Surrogate-model predictions.

PrCrSeO6 (space group P-31c) was studied in ML-r2SCAN+U, where its elastic constant (C11) equals 283 GPa.
Within ML-r²SCAN, ErIr₃Si₂ (space group Imma, no. 74) is found to have an elastic constant (C11) of 401 GPa.
Within ML-r²SCAN, La₂Ir₃SrSi₄ (space group P-4m2, no. 115) is found to have an elastic constant (C11) of 184 GPa.
Ba10Sb3As9O5 (space group P21) was studied in ML-r2SCAN+rVV10, where its elastic constant (C11) equals 71 GPa.
YSc₂Te₄ (space group C2/m, no. 12) was studied in ML-r2SCAN+rVV10, where its elastic constant (C11) equals 76 GPa.
C₁₈H₂₈Cl₄N₄O₁₀S₂Ca (space group P-1, no. 2) was studied in ML-r2SCAN+rVV10, where its elastic constant (C11) equals 25 GPa.
Within ML-r²SCAN, Ho₂Ru₁₇N₃ (space group R-3m, no. 166) is found to have an elastic constant (C11) of 449 GPa.
Ta₆Mo₅Ir (space group Immm, no. 71) was studied in ML-r²SCAN, where its elastic constant (C11) equals 425 GPa.
Within ML-r²SCAN, PdP5In6 (space group P2/m) is found to have an elastic constant (C11) of 117 GPa.
Within ML-r²SCAN, YAu₃F₁₂ (space group R-3c, no. 167) is found to have an elastic constant (C11) of 54 GPa.
Within ML-r2SCAN+rVV10, Cs₃AsSb₁₆ (space group Fd-3, no. 203) is found to have an elastic constant (C11) of 45 GPa.
Within ML-r²SCAN, CrTa₅N₃ (space group Cm, no. 8) is found to have an elastic constant (C11) of 485 GPa.
Ti8Si8Rh13 (space group Fm-3m) was studied in ML-r²SCAN, where its elastic constant (C11) equals 329 GPa.
Within ML-r²SCAN, Sr3Mn2AgSb2F8 (space group P2) is found to have an elastic constant (C11) of 88 GPa.
V6PdIr (space group Pm-3) was studied in ML-r²SCAN, where its elastic constant (C11) equals 420 GPa.
Within ML-r²SCAN, Y₂Ru₃ZnSi₄ (space group P-4m2, no. 115) is found to have an elastic constant (C11) of 227 GPa.
Within ML-r²SCAN, Y4NiIn3 (space group P4/mmm) is found to have an elastic constant (C11) of 96 GPa.
Within ML-r2SCAN+rVV10 and PBEsol+U, Mn2Zn5Te5Au4S8 (space group P2) is found to have an elastic constant (C11) of 68 GPa.
Within ML-r²SCAN, Zr₄Rh₇Sn₆ (space group Im-3m, no. 229) is found to have an elastic constant (C11) of 255 GPa.
Ti₂MnFeRuCu (space group P4mm, no. 99) was studied in ML-r²SCAN, where its elastic constant (C11) equals 242 GPa.
TaAsS (space group P4/nmm) was studied in ML-r²SCAN, where its elastic constant (C11) equals 248 GPa.
YZn2Al (space group C2/m) was studied in ML-r²SCAN, where its elastic constant (C11) equals 147 GPa.
CoTe₃Se₃O₁₃ (space group P-1, no. 2) was studied in ML-r2SCAN+U, where its elastic constant (C11) equals 78 GPa.
Ba₃Sr₃Ac₂Sc₂S₁₂ (space group P-1, no. 2) was studied in ML-r2SCAN+rVV10, where its elastic constant (C11) equals 94 GPa.